Estimated by a model fitted to DFT

Calculations on Ta on Hf's site next to interstitial N in HfO2 in Pca21 with ML-HSE yield a binding energy E_b ((Ta(Hf)-N(i))[+2] from Ta(Hf)[+1] + N(i)[+1], > 0 is attractive) of 0.02 eV.

Calculations on diffusion of interstitial I in θ-Al2O3 (q=+3) with ML-predicted HSE yield a migration barrier of 1.32 eV.

Calculations on Zr migration by the vacancy mechanism in SiC in F-43m (3C, on C's site, paired with a vacancy of C, charge +2) with ML-estimated r²SCAN yield a migration barrier of 4.84 eV.

With estimated HSE, we obtain for the (Se(O)–N(i)) defect complex in baddeleyite (ZrO2) (remark: shallow levels aren't counted) an E_c − ε(+2/+3) of 3.6 eV.